Throughout this document, values are a machine-learned model's estimates of what the named functional would produce, not calculations or measurements. Some random noise has been added.

Note on interstitial F where Au meets Si(100) (remark: an idealized interface): segregation energy (best interface site versus semiconductor bulk, negative values favour pile-up) with surrogate DFT-r2SCAN is -0.31 eV.
For reference, the surrogate DFT-HSE06 pairing energy (positive = bound) for neutral defects for an oxygen–carbon defect pair (O<sub>Ge</sub>–C<sub>Ge</sub>) in diamond-cubic germanium (Fd-3m) is 0.2 eV.
Within the surrogate DFT-r2SCAN approximation, the work of adhesion (energy per area to part the interface into relaxed surfaces, leaving the impurity where the energy is lower) for Ca(111) on Al-terminated Ti₂AlC(0001) with B at an areal density of 7.2 nm^-2 between them (remark: not checked against measurements) takes the value about 1.7 J/m².
In this work, the complex binding energy (sum of the two neutral formation energies minus that of the neutral pair) for a defect pair in 1L MoS₂ with Cr substituting for Mo next to Bi substituting for S at the surrogate DFT-HSE06 level is about 0.9 eV.
Turning to Pb(001) deposited over 5.5 atoms/nm² of B on Y₂SiO₅(001) (remark: not checked against measurements), the surrogate DFT-r2SCAN relaxed separation work (lower of the values for leaving the impurity on the film or on the substrate) amounts to 0.5 J/m².
Surrogate DFT-HSE06 | a Ta–Y defect pair (Ta_Si–Y_Ge) in zinc-blende SiGe (ordered alloy structure) | binding energy for neutral pair from neutral constituents (isolated defects minus complex) | 4.0 eV
Surrogate DFT-r2SCAN segregation energy (energy change on moving the dopant from inside the semiconductor to its most stable interface site) for the Ni (fcc)/Si(100) interface with Ge on a host lattice site (remark: an idealized interface): 0.2 eV.
For a system consisting of the Nb_i defect at the Si(111) face beneath a layer of Pb (remark: an idealized interface), the surrogate DFT-r2SCAN energy of segregation (dopant at the optimal interface site minus dopant in the semiconductor) is -1.5 eV.
Surrogate DFT-HSE06 binding energy of the complex (positive means attraction) for neutral pair from neutral constituents for the complex formed by a Se atom occupying an O lattice site and the Pt interstitial in zircon (ZrSiO4): 0.9 eV.
In the case of the Cl_i defect at the plane of contact between Sb and Si(111) (remark: an idealized interface), the dopant segregation energy (best interface site relative to the semiconductor interior, negative if the interface is preferred) from surrogate DFT-r2SCAN is -4.3 eV.
The pairing energy for neutral defects (positive if bound) that surrogate DFT-HSE06 assigns to a N dopant on a Si site next to a Ge vacancy (N_Si–V_Ge) in zinc blende SiGe (an ordered alloy) is 1.9 eV.
Checked the surrogate r2SCAN+rVV10 work of separation (relaxed separated slabs minus the joined interface, per unit area, with the impurity on its preferred side) for the Ni(111)/Y₂SiO₅(1̄11) junction incorporating Mn at an areal density of 5.3 nm^-2 (remark: this method failed a lab check: a work of adhesion's change between two substrates) and got 2.1 J/m².
As for a Pt interstitial next to Sc replacing Ti in rutile (titanium dioxide), the binding energy (neutral pair from neutral constituents, positive means attraction) with surrogate DFT-HSE06 comes out at 3.5 eV.
For the work of separation (relaxed, with the impurity staying on whichever surface gives the lower energy) for the interface between Al(001) and MoSi₂(001) containing H at 10.9 atoms per nm² (remark: not checked against measurements), the surrogate DFT-r2SCAN value is 0.6 J/m².
